Surrogate-model predictions

| crystal | method | remark | result |
|---|---|---|---|
| tetragonal CoPt (101) deposited on tetragonal Ca4Sb2O (001) | ML-r2SCAN+rVV10 | this method failed a lab check: work of separation | work of separation per unit area 1.8 J/m² |
| Ir(111) on CaTiO3(001) (orthorhombic perovskite structure) | ML-r2SCAN+rVV10 | this method failed a lab check: a work of adhesion's change between two substrates | interface separation energy 1.2 J/m² |
| orthorhombic CaAg (001) deposited on TaN (10-10) (P-6m2) | ML-r2SCAN+rVV10 | - | work of separation per unit area 1.8 J/m² |
| hexagonal Tl (0001) deposited on cubic CoSi (111) | ML-r2SCAN+rVV10 | - | work of separation per unit area 2 J/m² |
| Pm-3m LaPb3(111) on Cmcm ZrTe5(010) | ML-r2SCAN+rVV10 | - | work of separation per unit area 0.5 J/m² |
| orthorhombic CaSnO3 (001) deposited on orthorhombic Sr2Ta2O7 (010) | ML-r2SCAN+rVV10 | - | work of separation per unit area 1.2 J/m² |
| cubic MgO (100) deposited on cubic SrTe (100) | ML-r2SCAN+rVV10 | - | work of separation per unit area 0.4 J/m² |
| HfSi (111) with a Ni (111) overlayer | ML-r2SCAN+rVV10 | this method has passed no lab check, and failed one on pairs that react | interface separation energy 3.9 J/m² |
| P63/mcm Ti5Si3(10-10) on Fd-3m MgIn2S4(100) | ML-r2SCAN+rVV10 | this method failed a lab check: work of separation | work of separation per unit area 2.3 J/m² |
| cubic FeSi (110) deposited on cubic BaS (100) | ML-r2SCAN+rVV10 | - | work of separation per unit area 0.9 J/m² |
| tetragonal V3B2 (201) deposited on hexagonal Zr (10-11) | ML-r2SCAN+rVV10 | - | work of separation per unit area 4.4 J/m² |
| P63/mmc PdTe(10-10) on P4/nmm NdOCl(001) | ML-r2SCAN+rVV10 | this method failed a lab check: work of separation | work of separation per unit area 0.2 J/m² |
| monoclinic Pt6Si5 (001) deposited on cubic PrCd (111) | ML-r2SCAN+rVV10 | - | work of separation per unit area 3 J/m² |
| Pm-3m FeRh(100) on F-43m ScNiBi(110) | ML-r2SCAN+rVV10 | this method failed a lab check: work of separation | work of separation per unit area 2.6 J/m² |
| trigonal CaCd2P2 (0001) deposited on cubic BaF2 (111) | ML-r2SCAN+rVV10 | - | work of separation per unit area 0.8 J/m² |
| rhombohedral PtCoO2 (0001) deposited on hexagonal Tm (10-11) | ML-r2SCAN+rVV10 | - | work of separation per unit area 6.5 J/m² |
| orthorhombic Cu3Al (100) deposited on cubic CoGa (111) | ML-r2SCAN+rVV10 | - | work of separation per unit area 3.4 J/m² |
| tetragonal NbIr (101) deposited on cubic SrPd2 (111) | ML-r2SCAN+rVV10 | - | work of separation per unit area 2.6 J/m² |
| P-6m2 MoP(10-10) on R-3c Ni3C(01-12) | ML-r2SCAN+rVV10 | - | work of separation per unit area 3.9 J/m² |
| C2/m NbSb2(001) on R-3m Ba2NF(0001) | ML-r2SCAN+rVV10 | this method failed a lab check: work of separation | work of separation per unit area 1.1 J/m² |
| tetragonal TaO2 (100) deposited on cubic NbN (100) | ML-r2SCAN+rVV10 | - | work of separation per unit area 1.3 J/m² |
| cubic La (111) deposited on monoclinic In2Ge2O7 (010) | ML-r2SCAN+rVV10 | this method failed a lab check: work of separation | work of separation per unit area 3.3 J/m² |
| TiSi (001) with a Cu3Au (111) overlayer | ML-r2SCAN+rVV10 | this method has passed no lab check, and failed one on pairs that react | interface separation energy 2.8 J/m² |
| 4H-type SiC (10−10) with a Pd (001) overlayer | ML-r2SCAN+rVV10 | this method failed its lab check | interface separation energy 3.5 J/m² |